Estimated by a model fitted to DFT

{"compound": "wurtzite GaN", "space_group": "P63mc", "system": "O on N's site next to Ti on Ga's site", "method": "ML-predicted HSE06 hybrid DFT", "remark": "shallow levels aren't counted", "double donor level (2+/1+) above E_v [eV]": 2.03}
{"compound": "alpha-Al₂O₃", "space_group": "R3̄c", "system": "Fe–O defect pair (Fe_Al–Oᵢ)", "method": "surrogate HSE06 hybrid DFT", "remark": "shallow levels aren't counted", "double donor level (2+/1+) above E_v [eV]": 0.51}
{"compound": "wurtzite AlN", "space_group": "P63mc", "system": "P on N's site next to interstitial H", "method": "estimated HSE06 hybrid DFT", "remark": "shallow levels aren't counted", "transition level (3+/1+) above E_v [eV]": 0.1}
{"compound": "4H-SiC", "space_group": "P63mc", "system": "F on Si's site next to interstitial Cr", "method": "ML-HSE06 hybrid DFT", "remark": "shallow levels aren't counted", "donor level (1+/0) above E_v [eV]": 1.56}
{"compound": "α-quartz SiO2", "space_group": "P3221", "system": "Hf on Si's site next to I on O's site", "method": "ML-estimated HSE06 hybrid DFT", "remark": "shallow levels aren't counted", "double donor level (2+/1+) above E_v [eV]": 0.96}
{"compound": "monoclinic HfO2", "space_group": "P21/c", "system": "Ni on Hf's site next to a vacancy of O", "method": "ML-predicted HSE06 hybrid DFT", "remark": "shallow levels aren't counted", "double donor level (2+/1+) above E_v [eV]": 1.01}
{"compound": "hafnon (HfSiO₄)", "system": "Ge–Y defect pair (GeSi–YHf)", "method": "ML-estimated HSE06 hybrid DFT", "remark": "shallow levels aren't counted", "donor level (1+/0) above E_v [eV]": 0.08}
{"compound": "monoclinic ZrO2", "space_group": "P21/c", "system": "Ba on Zr's site next to interstitial Cu", "method": "ML-predicted HSE06 hybrid DFT", "remark": "shallow levels aren't counted", "donor level (1+/0) above E_v [eV]": 1.16}
{"compound": "HfZrO4", "space_group": "Pc", "system": "Br on O's site next to interstitial O, an ordered alloy", "method": "surrogate HSE06 hybrid DFT", "remark": "shallow levels aren't counted", "transition level (5+/3+) above E_v [eV]": 0.62}
{"compound": "monoclinic Ga₂O₃", "system": "La–Mg defect pair (LaGa–MgGa)", "method": "ML-estimated HSE06 hybrid DFT", "remark": "shallow levels aren't counted", "donor level (1+/0) above E_v [eV]": 0.63}
{"compound": "InGaZnO₄", "space_group": "P2/m", "system": "F–Si defect pair (FO–SiO), modeled as an ordered alloy", "method": "surrogate HSE06 hybrid DFT", "remark": "shallow levels aren't counted", "transition level (6+/5+) above E_v [eV]": 0.32}
{"compound": "bixbyite In₂O₃", "space_group": "Ia3̄", "system": "substitutional Al impurity at the In site adjacent to an interstitial vanadium atom", "method": "ML-estimated HSE06 hybrid DFT", "remark": "shallow levels aren't counted", "triple donor level (3+/2+) above E_v [eV]": 2.06}